| Compound | Theory | Remark | Work of separation W$_{sep}$ [J m-2] |
|---|---|---|---|
| SiSe$_2$(010) [Ibam] on a LaSb(100) [Fm-3m] substrate | ML-r2SCAN+rVV10 | this method failed a lab check | 0.30 |